Output of a DFT surrogate.

K3SbO4 (space group P-1), O vacancy, in the growth that favours it most by ML-r2SCAN with HSE06 band edges (remark: further charges may be stable) => ΔH_f (E_F = E_VBM + E_g/2) 0.34 eV
In2TeS4 (space group P42/mcm), interstitial In, in the growth that favours it most by ML-r2SCAN with HSE06 band edges (remark: further charges may be stable) => ΔH_f (E_F = E_VBM + E_g/2) 2.03 eV
Sc2Ge2O7 (space group C2/m), Ni on Ge's site by an ML model of the study of a defect (r2SCAN, against HSE06's band edges) (remark: further charges may be stable) => defect formation energy (DFE) with E_F at the center of the band gap, under defect-favoring growth conditions 1.95 eV
Al1 As1 Se1 Zn1 (space group R3m), Al_Zn, under the most favorable growth conditions for the defect by ML-r2SCAN with HSE06 band edges (remark: further charges may be stable) => ΔH_f (E_F = E_VBM + E_g/2) 0.10 eV
S5 Sc4 Se1 (space group C2/m), N_S, under the most favorable growth conditions for the defect by ML-r2SCAN with HSE06 band edges (remark: further charges may be stable) => ΔH_f (E_F = E_VBM + E_g/2) 1.73 eV
Ag1 In5 Te8 (space group P-42m), Ba_Ag, under the most favorable growth conditions for the defect by ML-r2SCAN+rVV10 with HSE06 band edges (remark: further charges may be stable) => ΔH_f (E_F = E_VBM + E_g/2) 1.58 eV
Ca1 Cd1 K1 Na1 P2 (space group P2₁), O_P, under the most favorable growth conditions for the defect by ML-r2SCAN+rVV10 with HSE06 band edges (remark: further charges may be stable) => ΔH_f (E_F = E_VBM + E_g/2) 1.88 eV
Br1 Ho1 Se1 (space group Pmmn), Agᵢ by an ML model of the study of a defect (r2SCAN+rVV10, against HSE06's band edges) (remark: further charges may be stable) => defect formation energy (DFE) with E_F at the center of the band gap, under defect-favoring growth conditions 0.41 eV
Ba6GaN5 (space group Cmcm), Ba vacancy, in the growth that favours it most by ML-r2SCAN with HSE06 band edges (remark: further charges may be stable) => ΔH_f (E_F = E_VBM + E_g/2) 2.80 eV
Pt3 Se8 Ta2 (space group Pbam), W_Ta, under the most favorable growth conditions for the defect by ML-r2SCAN with HSE06 band edges (remark: further charges may be stable) => ΔH_f (E_F = E_VBM + E_g/2) 0.47 eV
Hf2 N2 O1 (space group P1), Sc_Hf by an ML model of the study of a defect (r2SCAN, against HSE06's band edges) (remark: further charges may be stable) => defect formation energy (DFE) with E_F at the center of the band gap, under defect-favoring growth conditions 1.14 eV
Ba7 O12 Pd2 Zn1 (space group Cmc2₁), Baᵢ, under the most favorable growth conditions for the defect by ML-r2SCAN with HSE06 band edges (remark: further charges may be stable) => ΔH_f (E_F = E_VBM + E_g/2) 4.45 eV
La1 O1 P1 Zn1 (space group P4/nmm), Ga_Zn, under the most favorable growth conditions for the defect by ML-r2SCAN with HSE06 band edges (remark: further charges may be stable) => ΔH_f (E_F = E_VBM + E_g/2) 0.18 eV
potassium metaphosphate (KPO₃) (space group P2₁/c), N_O, under the most favorable growth conditions for the defect by ML-r2SCAN with HSE06 band edges (remark: further charges may be stable) => ΔH_f (E_F = E_VBM + E_g/2) 1.16 eV
Cd4 S1 Te3 (space group Pmn2₁), Hᵢ, under the most favorable growth conditions for the defect by ML-r2SCAN+rVV10 with HSE06 band edges (remark: further charges may be stable) => ΔH_f (E_F = E_VBM + E_g/2) 1.57 eV
Al2 As4 Ca3 (space group C2/c), Ge_As, under the most favorable growth conditions for the defect by ML-r2SCAN with HSE06 band edges (remark: further charges may be stable) => ΔH_f (E_F = E_VBM + E_g/2) 0.53 eV
BiGaAlSe4 (space group P4/nnc), As on Se's site, in the growth that favours it most by ML-r2SCAN with HSE06 band edges (remark: further charges may be stable) => ΔH_f (E_F = E_VBM + E_g/2) 0.59 eV
B1 Ga1 Na2 O4 (space group P-4m2), Hᵢ, under the most favorable growth conditions for the defect by ML-r2SCAN with HSE06 band edges (remark: further charges may be stable) => ΔH_f (E_F = E_VBM + E_g/2) 1.14 eV
As1 Mg1 P1 Sn1 (space group I2₁2₁2₁), B_Sn by an ML model of the study of a defect (r2SCAN+rVV10, against HSE06's band edges) (remark: further charges may be stable) => defect formation energy (DFE) with E_F at the center of the band gap, under defect-favoring growth conditions 2.11 eV
gallium sesquiselenide (Ga₂Se₃) (space group Cc), Si_Ga, under the most favorable growth conditions for the defect by ML-r2SCAN with HSE06 band edges (remark: further charges may be stable) => ΔH_f (E_F = E_VBM + E_g/2) 0.71 eV
Ga4 O7 Sn1 (space group Pmn2₁), Hᵢ by an ML model of the study of a defect (r2SCAN, against HSE06's band edges) (remark: further charges may be stable) => defect formation energy (DFE) with E_F at the center of the band gap, under defect-favoring growth conditions 0.46 eV
Mg2 S1 Te1 (space group I-42d), Te_S, under the most favorable growth conditions for the defect by ML-r2SCAN+rVV10 with HSE06 band edges (remark: further charges may be stable) => ΔH_f (E_F = E_VBM + E_g/2) 0.04 eV
Cd1 Mg2 Se4 Zn1 (space group I-42m), Mg_Cd, under the most favorable growth conditions for the defect by ML-r2SCAN+rVV10 with HSE06 band edges (remark: further charges may be stable) => ΔH_f (E_F = E_VBM + E_g/2) -0.03 eV
Al3 Sb5 Sr3 (space group R-3c), v_Sr, under the most favorable growth conditions for the defect by ML-r2SCAN+rVV10 with HSE06 band edges (remark: further charges may be stable) => ΔH_f (E_F = E_VBM + E_g/2) 0.53 eV
Al$_5$Bi$_3$O$_{12}$ (space group Ia$\bar{3}$d), Al antisite on the Bi site, in the growth that favours it most by ML-r2SCAN with HSE06 band edges (remark: further charges may be stable) => ΔH_f (E_F = E_VBM + E_g/2) 2.17 eV
barium molybdate(VI) (BaMoO₄) (space group Pbcm), v_Ba, under the most favorable growth conditions for the defect by ML-r2SCAN with HSE06 band edges (remark: further charges may be stable) => ΔH_f (E_F = E_VBM + E_g/2) 1.69 eV
Bi1 In1 S2 Te1 (space group P2₁/m), Co_In, under the most favorable growth conditions for the defect by ML-r2SCAN+rVV10 with HSE06 band edges (remark: further charges may be stable) => ΔH_f (E_F = E_VBM + E_g/2) 0.93 eV
Zn3In6Ge5As14 (space group Pmna), Cu on Zn's site, in the growth that favours it most by ML-r2SCAN with HSE06 band edges (remark: further charges may be stable) => ΔH_f (E_F = E_VBM + E_g/2) 0.27 eV
Al2 O5 Si1 (space group P-1), Fᵢ by an ML model of the study of a defect (r2SCAN, against HSE06's band edges) (remark: further charges may be stable) => defect formation energy (DFE) with E_F at the center of the band gap, under defect-favoring growth conditions 3.71 eV
zirconium(IV) silicate (ZrSiO₄) (space group I4₁/a), F_O, under the most favorable growth conditions for the defect by ML-r2SCAN with HSE06 band edges (remark: further charges may be stable) => ΔH_f (E_F = E_VBM + E_g/2) -0.46 eV
triclinic ordered In0.25Ga1.75O3 (space group P-1, no. 2), indium-site praseodymium, in the growth environment that most promotes this defect by ML-r2SCAN with HSE06 band edges (remark: further charges may be stable) => ΔH_f (E_F = E_VBM + E_g/2) 1.52 eV
Gd2O3 (space group C2/m), interstitial H, in the growth that favours it most by ML-r2SCAN with HSE06 band edges (remark: further charges may be stable) => ΔH_f (E_F = E_VBM + E_g/2) 1.02 eV